## 66.7TiO₂-24GeO₂-9.3Sc₂O₃ glass (mol%)
ML-r2SCAN+rVV10 results
remark: a learned potential made the glass
bond length (mean): 1.945 Å

## 59.4HfO₂-29Al₂O₃-11.6TiO₂ glass (mol%)
ML-r2SCAN+rVV10 results
remark: a learned potential made the glass
bond length (mean): 1.982 Å

## Sb₁₂Ge₁₀Te₄₉S₂₉ glass
ML-r2SCAN+rVV10 results
remark: a learned potential made the glass
bond length (mean): 2.589 Å

## amorphous C82W18
ML-r2SCAN results
remark: a learned potential made the glass
bond length (mean): 2.062 Å

## amorphous Fe62Ni25Zr13
ML-r2SCAN results
remark: a learned potential made the glass
bond length (mean): 2.651 Å

## amorphous P78Al22 oxynitride with 5% N
ML-r2SCAN+rVV10 results
remark: a learned potential made the glass
bond length (mean): 1.629 Å

## amorphous Fe31Co45B24
ML-r2SCAN results
remark: a learned potential made the glass
bond length (mean): 2.413 Å

## 29.9Sc₂O₃-29.9SiO₂-20.8TiO₂-19.5ZrO₂ glass (mol%)
ML-r2SCAN+rVV10 results
remark: a learned potential made the glass
bond length (mean): 2.001 Å

## 85.1SiO₂-14.9Li₂O glass (mol%)
ML-r2SCAN+rVV10 results
remark: a learned potential made the glass
bond length (mean): 1.709 Å

## amorphous Hf88Ti7La5 oxide
ML-r2SCAN+rVV10 results
remark: a learned potential made the glass
bond length (mean): 2.120 Å

## amorphous Co67Fe21B12
ML-r2SCAN results
remark: a learned potential made the glass
bond length (mean): 2.466 Å

## amorphous Si70B21Zr6Nb3 oxynitride with 16% N
ML-r2SCAN+rVV10 results
remark: a learned potential made the glass
bond length (mean): 1.652 Å

## amorphous Co36B36Pb17Zr11 oxide
ML-r2SCAN+rVV10 results
remark: a learned potential made the glass
bond length (mean): 1.988 Å

## Al₀.₅Ge₀.₅O₁.₅₉₇N₀.₁₀₂ glass
ML-r2SCAN+rVV10 results
remark: a learned potential made the glass
bond length (mean): 1.810 Å

## Si₆₃H₃₇ glass (mass density 1.802 g cm⁻³)
ML-r2SCAN+rVV10 results
remark: a learned potential made the glass
bond length (mean): 2.355 Å

## Al₂₁As₃₇Te₄₂ glass
ML-r2SCAN+rVV10 results
remark: a learned potential made the glass
bond length (mean): 2.549 Å

## amorphous La71Si18Hf7Ta4 oxide
ML-r2SCAN+rVV10 results
remark: a learned potential made the glass
bond length (mean): 2.346 Å

## 96.4SiO₂-3.6Ta₂O₅ glass (mol%)
ML-r2SCAN+rVV10 results
remark: a learned potential made the glass
bond length (mean): 1.648 Å

## non-crystalline Fe₅₉Co₂₆B₁₁Nb₄
ML-r2SCAN results
remark: a learned potential made the glass
bond length (mean): 2.527 Å

## 85.1SiO₂-13.2B₂O₃-1.7K₂O glass (mol%)
ML-r2SCAN+rVV10 results
remark: a learned potential made the glass
bond length (mean): 1.651 Å

## non-crystalline Ca₄₇Fe₃₅B₇Sr₁₁
ML-r2SCAN results
remark: a learned potential made the glass
bond length (mean): 3.358 Å

## 46In₂O₃-36.5ZnO-17.5SiO₂ glass (mol%)
ML-r2SCAN+rVV10 results
remark: a learned potential made the glass
bond length (mean): 2.072 Å

## Si₄Se₉₆ glass
ML-r2SCAN+rVV10 results
remark: a learned potential made the glass
bond length (mean): 2.348 Å

## Si₅₁Ti₂₄C₂₅ glass (mass density 2.551 g cm⁻³)
ML-r2SCAN+rVV10 results
remark: a learned potential made the glass
bond length (mean): 2.123 Å